RaSrAlNbO$_{6}$ (#216) / ML-r²SCAN / B$_{0}$: 176 GPa
Y31In2Sb12Te3S8 (P4/mmm) / ML-r2SCAN+rVV10 / enthalpy of formation: -1.51 eV/atom
MgSi$_{4}$C$_{4}$ (#187) / ML-r²SCAN / estimated band gap E$_{g}$: 1.08 eV
WTaB (P4/mbm), (201) surface / ML-r²SCAN / electron work function: 4.72 eV
Fe$_{9}$Si$_{4}$P$_{2}$Rh$_{9}$ (#65) / ML-r²SCAN / B$_{0}$: 216 GPa
Ca$_{2}$BN$_{2}$Cl(100) slab (#62), from the bulk band edges / ML-HSE / E$_{vac}$ − E$_{VBM}$: 5.09 eV
SrLa4Ti4O15 (P-3c1), at 300 K / ML-r²SCAN / κ$_{lat}$ without phonon-isotope scattering: 2.10 W/mK
Co (#194), dilute Si impurity / ML-r²SCAN / E$_{sol}$ relative to the pure solute element: -1.01 eV
magnesium tantalum boride (Mg$_{6}$TaB$_{8}$) (#71) / ML-r²SCAN / shear elastic modulus: 80 GPa
In(101) on CaTiO3(100) (orthorhombic perovskite structure) / ML-r2SCAN+rVV10 (remark: this method failed a lab check) / work of separation W$_{sep}$: 0.60 J/m2
solid solution of tin in ruthenium at a temperature of 850 K / ML-r²SCAN / free energy change per solute atom on segregation from the bulk to grain boundaries: -0.68 eV
RbBaSbS4 (Cm) / ML-HSE / estimated band gap E$_{g}$: 3.09 eV